compound  space group  system  functional  remark  result
crystalline MoTaN2 on amorphous ZrO2  -  -  ML-r²SCAN  a learned potential made the glass; this method failed a lab check  effective work function (EWF) 3.84 eV
HfRu6Ga5  Cmmm, no. 65  -  ML-r²SCAN  -  modulus of rigidity 101 GPa
DyY2Si2  P4/mbm, no. 127  (221) facet  ML-r²SCAN  -  surface energy σ 1.39 J/m^2
NaCaI3  C2, no. 5  -  ML-r²SCAN  -  modulus of rigidity 6.8 GPa
Sr0.5Pb0.5ZrO3/KNbO3 on Ba0.5Pb0.5Hf0.5Ti0.5O3(001)  -  -  an ML model of a dielectric-dependent hybrid + spin-orbit coupling  this method failed a lab check  conduction band offset E_c(KNbO3) − E_c(Sr0.5Pb0.5ZrO3) -2.12 eV
amorphous Ga18Se82  -  -  an ML model of a learned potential  -  density (d) 4.31 g/cm^3
Ti3SiC2/SiGe(110) metal-semiconductor junction  -  -  ML-r2SCAN with HSE06 band edges  this method failed a lab check  Φ_Bn 0.62 eV
Pd3Y/a-HfO2 interface  -  -  ML-r²SCAN  a learned potential made the glass; this method failed a lab check  effective work function (EWF) 4.15 eV
AcH2(110)/CaS(100) stack  -  -  ML-r2SCAN+rVV10 with HSE06 band edges  this method failed a lab check  Φ_Bn 0.26 eV
monolayer ZrNCl contacted by Re(10-10)  -  -  ML-r2SCAN+rVV10  -  energy per unit area to separate the interface into unrelaxed slabs 0.56 J/m^2
bcc Cr  -  dilute N dopant  ML-r²SCAN  -  ΔH_sol (elemental solute reference) 1.14 eV
Ba6In2Ag3Hg3Sb5Se3  I4mm  (110) surface  ML-r2SCAN+rVV10  -  surface energy σ 0.63 J/m^2